## Ba3Sn2P4 (C2/c)
ML-r²SCAN+rVV10 results
enthalpy of formation: -0.93 eV per atom

## Sr9InAg4Pt3Au6 (Cmmm), (010) surface
ML-GGA-PBEsol results
work function Φ: 2.86 eV

## melt-quenched amorphous Al-Si-La-O (cation ratio Al:Si:La = 57:26:17)
an ML model of a learned potential results
specific mass: 3.43 g/cm3

## melt-quenched amorphous S-Se-Ti (12 at.% Se and 11 at.% Ti, balance S)
ML-r²SCAN+rVV10 results
remark: a learned potential made the glass
E-modulus: 13.9 GPa

## Li18Cd11Ge9AsHS39 (P1), neutral Cd vacancy (V_Cd), Cd-rich growth conditions
ML-r²SCAN results
defect formation energy: 2.04 eV

## Sr12Lu23SbO48 (Cm)
ML-r²SCAN results
CBM effective mass: 1.35 m_e

## La9Sb3C2 (P-3m1)
ML-r²SCAN results
bulk modulus B0: 50.2 GPa

## kesterite-type CZTS(100)/orthorhombic antimony trisulfide (100) heterojunction
ML-r²SCAN+rVV10 with HSE06 band edges results
VBM of Cu2ZnSnS4 relative to Sb2S3: 0.31 eV

## melt-quenched amorphous Si-Al-Ti-Zr-O (cation ratio Si:Al:Ti:Zr = 75:13:9:3)
ML-r²SCAN+rVV10 results
remark: a learned potential made the glass
E-modulus: 68 GPa

## Na2Ti2O5 (C2/m)
ML-r²SCAN results
CBM effective mass: 3.4 m_e

## PbZn11S12 (C2), evaluated at temperature T = 300 K
ML-r²SCAN+rVV10 results
κ_lat without phonon-isotope scattering: 5.9 W/(m K)

## orthorhombic dicalcium stannide (101)/titanium dioxide (100) (P4_2/mnm) heterojunction
ML-r²SCAN+rVV10 with HSE06 band edges results
VBM of Ca2Sn relative to TiO2: 3.04 eV

## HfGe/beryllium telluride (110)
ML-r²SCAN results
specific interface energy γi: 0.78 J/m²

## Sc2Si2O7 (P2_1/c)
ML-HSE results
static relative permittivity: 10.1

## PrScRu2O7 (P4_2/m)
ML-r²SCAN results
CBM effective mass: 2.00 m_e

## Sr3Be2Cd7B6O21 (P2_1)
ML-r²SCANh results
static relative permittivity: 10.2

## niobium(110)–1L MoSSe (S side down) interface
ML-r²SCAN+rVV10 with HSE06 band edges results
remark: this method failed a lab check
electron barrier height: 0.66 eV

## MgTiO3 (R-3)
ML-r²SCAN results
remark: without LO-TO splitting
ω_max(Γ): 716 cm-1

## RuF3Pb4 (C2/m)
ML-r²SCAN results
bare plasma frequency ωpl: 2.10 eV

## melt-quenched amorphous Ta-Si-O (cation ratio Ta:Si = 62:38)
an ML model of a learned potential results
specific mass: 5.00 g/cm3

## SrCa2V2O8 (P-4), Sr vacancy (Vac_Sr)
ML-DD-RSH-CAM results
remark: further charges may be stable
acceptor level (1−/0) above Ev: 2.15 eV

## molybdenum(110) on strontium fluoride (110)
ML-r²SCAN+rVV10 with HSE06 band edges results
electron barrier height: 3.02 eV

## HfGa3 (I4/mmm)
ML-r²SCAN results
room-temperature resistivity: 11.7 μΩ cm

## (100) Gd2Si2N4S surface (P1)
ML-GGA-PBEsol results
E_vac − E_VBM: 5.04 eV